# Machine-learning estimates for materials that may not exist

amorphous Zn–P–Hf–O (17.7 at.% Zn, 13.7 at.% P, 5.5 at.% Hf and 63 at.% O) | ML-r2SCAN meta-GGA (remark: a learned potential made the glass) | static k value 9
monolayer gallium selenide/titanium nitride (110) interface | ML-r2SCAN+rVV10 with HSE06 band edges (remark: this method failed a lab check) | φ_Bn 0.9 eV
Al₂Re (No. 70), (001) slab | an ML model of the study of adsorption in HSE06+D4 (starting from r2SCAN's structures) | H* adsorption energy ΔE_ads (hybrid DFT, HSE06+D4) -0.6 eV
CoInNb (No. 62) | ML-r2SCAN meta-GGA | intrinsic resistivity at 300 K 92 uOhm cm
LaPtRh₃Sc₄ (No. 123) | ML-r2SCAN meta-GGA | shear modulus G 40 GPa
Y6Sc2PdRhC5 (P3m1) | ML-r2SCAN meta-GGA | bulk modulus B_0 94 GPa
monolayer tungsten diselenide channel with an a-Al₂Zn₂O₅ dielectric | ML-r2SCAN with hybrid band edges (remark: a learned potential made the glass; this method failed a lab check) | conduction band offset (CBO, Al₂Zn₂O₅ relative to WSe₂) 0.6 eV
Cd₄SSe₃ (No. 121), (102) slab | ML-r2SCAN+rVV10 | ionisation energy 6.0 eV
HfSe₃₂TiW₁₄ (No. 5) | ML-HSE06, on the structure from r2SCAN+rVV10 | electronic contribution to the relative permittivity at the HSE06 level 12
amorphous Si42Y38La20 oxynitride with 38% N | an ML model of a learned potential | density 4.7 g/cm^3
C₁₁H₁₄N₄O₉Zn (No. 2) | ML-r2SCAN+rVV10 | hole effective mass 10 m_0
amorphous Si–Mg–Ti–O (18.4 at.% Si, 14.9 at.% Mg, 5 at.% Ti and 61.7 at.% O) | ML-r2SCAN meta-GGA (remark: a learned potential made the glass) | estimated energy gap including band tails 3.2 eV